Output of a DFT surrogate for known or invented materials (not first-principles results).

SrZn5Ag2 (Immm) | ML-r²SCAN | unscreened free-carrier plasma energy ħω_p: 6.2 eV